Estimated by a model fitted to DFT

At the surrogate r²SCAN+rVV10 level, the orthorhombic chromium tetraboride (100)/trigonal CaMg2Sb2(0001) interface (remark: this method failed a lab check: work of separation) shows a W_sep of 2.48 J/m^2.

At the surrogate r²SCAN+rVV10 level, I4/mmm Pt2Si(101) on Pm-3m BaZrO3(110) (remark: this method failed a lab check: work of separation) shows a W_sep of 1.28 J/m^2.

At the surrogate r²SCAN+rVV10 level, the tetragonal InGaSb2(001) [zincblende (100)]/orthorhombic Cu3AsS4(110) interface shows a W_sep of 0.63 J/m^2.

According to surrogate r²SCAN+rVV10, I4/mmm Pa(110) on Fd-3m LaPt2(111) has a W_sep of 3.41 J/m^2.

According to surrogate r²SCAN+rVV10, the cubic hafnium carbide (100)/tetragonal potassium tetrafluoroaluminate (001) interface (remark: this method failed a lab check: work of separation) has a W_sep of 0.22 J/m^2.

At the surrogate r²SCAN+rVV10 level, the cubic LaZn(100)/hexagonal molybdenum phosphide (10-10) interface shows a W_sep of 3.42 J/m^2.

According to surrogate r²SCAN+rVV10, Fm-3m NbN(100) on Fm-3m Rh(111) has a W_sep of 3.88 J/m^2.

According to surrogate r²SCAN+rVV10, Fm-3m HfC(100) on I4/m Ga2Te5(101) (remark: this method failed a lab check: work of separation) has a W_sep of 0.86 J/m^2.